Learned estimates of DFT results for materials that may not exist:

[ML-r2SCAN meta-GGA] cubic SrPtGe (P213), pair of Pt_Ge and Ge_Pt antisite defects, charge: 0: site-exchange energy for two neighboring atoms = 2.08 eV